Compound  Space group  Case  Functional  Remark  Result
P-4m2 Si3Ge(112) [diamond structure (110)] on I4/mmm Cs2HgO2(110), fit 3  -  -  ML-r2SCAN+rVV10  this method failed a lab check  ideal work of separation 1.26 J/m2
TiF3 (titanium trifluoride)  No. 15  neutral Vac_F center, F-rich  ML-r2SCAN+U  -  formation energy 6.24 eV
CoSi2(110) contact to single-layer HfSe2  -  -  ML-r2SCAN+rVV10 with HSE06 band edges  this method failed a lab check  n-type SBH 0.30 eV
Rb3NaBr4  Pban  -  ML-r2SCAN+rVV10  -  predicted band-gap energy 4.69 eV
Al0.1875Ga0.8125N/In0.1875Ga0.8125N on GaN(0001)  -  -  ML-HSE06 + SOC  this method failed a lab check  valence band offset E_v(Al0.1875Ga0.8125N) − E_v(In0.1875Ga0.8125N) -0.37 eV
a-Si–Sr–Y–O (15.4 at.% Si, 12.6 at.% Sr, 11.4 at.% Y and 60.6 at.% O)  -  -  ML-r2SCAN  a learned potential made the glass  ΔE_form -3.34 eV atom⁻¹
Ba2CaGe2O2  No. 11  -  ML-r2SCAN  -  bulk resistivity at room temperature 62 μΩ-cm
As2Ca2Cd2Se2Sr  No. 166  neutral Vac_Se center, Se-rich  ML-r2SCAN  -  formation energy 5.24 eV